Estimates for ideal, clean interfaces

{"compound": "tetragonal Ti2N(111)/fcc Pt(110) junction", "method": "ML-r2SCAN+rVV10", "separation work [J/m²]": 5.7}
{"compound": "Cmcm HfGe2(001) on P4/nmm TaMoN(001)", "method": "ML-r2SCAN+rVV10", "separation work [J/m²]": 1.6}